Estimates, from a fitted model

For each compound: ML-estimated atomic volume [Å³ per atom]; ML-estimated hardness [GPa]; ML-estimated Young modulus [gigapascals]; ML-estimated total thermal conductivity [W/(m K)]
Tb3SiSe6Cl: 24 3.45 69 0.77
TiB12: 7.5 32.8 460 48.1
Rb2MoS3O: 28 1.09 18.8 0.96
Ba4Ti2PdO10: 15.0 6.5 129 1.50
Mn2Nb3Ag3Ge7O27: 13.2 7.5 115 1.76
Hg9Se6I5Br3Cl2: 31 0.486 24.2 0.279
BaFePO4F2: 13.0 5.0 97 2.84
AgSrFeF6: 14.4 2.36 53 1.55
Al4Ba2Ca3O16P2: 13.6 6.6 118 1.77
Sr2.2Yb0.05Er0.015F0.8: 38 0.83 22.4 0.90
SbZr: 24 4.42 140 10.4
SnH3CAsO3: 13.2 1.94 25.0 1.76
Ba5Zr3F22: 14.9 2.43 64 1.77
NdNiH3SeO7: 10.9 3.20 82 1.71
Sn0.75Fe0.25: 21 2.94 109 8.0
Er(CoTe)2: 20 3.05 81 4.24
cubic RbC8Br3N6 (Pm-3m, cubic): 20 1.62 12.4 2.35
H2WCl2O3: 15.8 1.32 26.2 1.76
LiMn4In8: 19.9 2.62 82 11.8
Zn3PClO4: 14.3 4.13 73 2.12
Tm2AlNi2: 18.2 5.9 113 21.1
Rb3Hf2As5S18: 26 1.35 28.3 0.87
Ba3Na3AlAs4: 29 2.91 49.3 1.09
BaLaBr5: 32 0.79 33.0 0.65
In3O7PrZn: 13.1 8.2 152 3.83
Pr0.2Nd0.8: 34 0.52 41.7 9.7
La0.74Bi0.26PO4: 13.4 5.4 110 1.94
Cu2Te9Si14: 25 3.64 56 2.72
tetragonal Ba2Zr(SiO4)2 (P4bm, tetragonal): 14.9 6.9 116 1.87
Cd4Bi6Se13: 27 1.10 50 0.76
Sc6Co4Pd13: 15.3 3.79 157 35.2
EuAl5ZnO10: 10.3 13.9 242 6.0